| Compound | Theory | Remark | Unrelaxed work of separation [J m-2] |
|---|---|---|---|
| Zn3Ta on top of amorphous hafnium silicate, interfacial oxygen 2 nm⁻² | ML-r2SCAN | a learned potential made the glass | 1.21 |
| crystalline BeNb on top of amorphous zirconia | ML-r2SCAN | a learned potential made the glass | 3.55 |
| BeTi on amorphous HfO2 | ML-r2SCAN | a learned potential made the glass | 3.90 |
| Bi3Pt on top of amorphous alumina | ML-r2SCAN | a learned potential made the glass | 0.17 |
| crystalline Y3RhC4 on amorphous HfO2 with 2 O/nm² between them | ML-r2SCAN | a learned potential made the glass | 3.42 |
| CaPt on amorphous SiO2 | ML-r2SCAN | a learned potential made the glass | 1.70 |
| crystalline IrW on top of amorphous silica | ML-r2SCAN | a learned potential made the glass | 1.42 |
| Al3Mo on amorphous Al2O3 with 7 O/nm² between them | ML-r2SCAN | a learned potential made the glass | 2.24 |
| largely disordered Al3Ir on amorphous ZrO2 with 2 O/nm² between them | ML-r2SCAN | a learned potential made the glass | 3.45 |
| crystalline OsTa on top of amorphous alumina, interfacial oxygen 7 nm⁻² | ML-r2SCAN | a learned potential made the glass | 2.08 |
| crystalline FeZn on amorphous Al2O3 | ML-r2SCAN | a learned potential made the glass | 1.06 |
| crystalline Ta3NbN4 on amorphous HfO2 with 4.5 O/nm² between them | ML-r2SCAN | a learned potential made the glass | 4.82 |